Estimates, from a fitted model

ML-estimated Vickers hardness H_V [HV]:
Cu₅In₂ (P4₁2₁2, #92), 411
SrGa2SnSe6, 338
ScB4Ir, 2128
MoCoC2, 1741
WPb₅S₈, 101
LaGaSb₂, 329
Li₂Au₁.₈Cu₁.₂, 209
Mg2Na2S3O12, 355
Sc2NiCu5B2, 913
Nb₀.₁₅Ti₀.₈₄Cr₁.₇₁Co₀.₃, 920
Sc₂YN₂, 800
LuN0.9405O0.0495, 2107
TiBF₄, 416
Fe₅O₂Si, 865
CeB12, 2818
Hf₄GaC₃, 821
CaZrMo₂O₉, 503
MnGa₃, 406
RuSi₂ (R3̄m, #166), 1265
Pt₀.₈₁Rh₀.₁₉, 81
Zn2GdCo, 336
ZnAsS, 320
Nd0.79Ce0.21C0.99, 676
BaZrGa₆S₁₂, 412